Estimated by a model fitted to DFT

Task: estimate the ML-r2SCAN+rVV10 result for tetragonal Sr3SiO5(101)/wurtzite CuI(10-10).
Answer: work of separation 0.8 J/m²

Q: What does ML-r2SCAN+rVV10 give for face-centered cubic Pd(111)/tetragonal Pt2Si(101)?
A: The work of separation is 3.1 J/m².

Task: estimate the ML-r2SCAN+rVV10 result for P4/nmm BaZrN2(001) on Pm-3m RbGeI3(100).
Answer: work of separation 0.3 J/m²

Q: What does ML-r2SCAN+rVV10 give for tetragonal Pt2Si(100)/orthorhombic FeSe2(101) (remark: this method failed a lab check: work of separation)?
A: The work of separation is 1.5 J/m².

Task: estimate the ML-r2SCAN+rVV10 result for R-3m Ti5Al2C3(0001) on P4/nmm Ba2OTe(001) (remark: this method failed a lab check: work of separation).
Answer: work of separation 1 J/m²

Task: estimate the ML-r2SCAN+rVV10 result for hexagonal close-packed Os(0001)/rhombohedral NaBiO3(0001) (remark: this method failed a lab check: work of separation).
Answer: work of separation 3.6 J/m²

Task: estimate the ML-r2SCAN+rVV10 result for cubic MgPd(110)/pyrochlore-type La2Zr2O7(110) (remark: this method failed a lab check: work of separation).
Answer: work of separation 0.8 J/m²

Q: What does ML-r2SCAN+rVV10 give for trigonal Ti2O(01-11)/α-Co2Si(101)?
A: The work of separation is 4.4 J/m².

Q: What does ML-r2SCAN+rVV10 give for Al(001) on CaZrO3(001) (orthorhombic perovskite structure) (remark: this method failed a lab check: a work of adhesion's change between two substrates)?
A: The work of separation is 1.4 J/m².

Q: What does ML-r2SCAN+rVV10 give for hexagonal Nb5N6(0001)/bct In(101)?
A: The work of separation is 1.8 J/m².

Task: estimate the ML-r2SCAN+rVV10 result for Pnma SrGd2O4(001) on Pm-3m KTaO3(110).
Answer: work of separation 1.5 J/m²

Q: What does ML-r2SCAN+rVV10 give for monoclinic Pt3Si(11-1)/corundum-type Cr2O3(01-12) (remark: this method failed a lab check: work of separation)?
A: The work of separation is 1.7 J/m².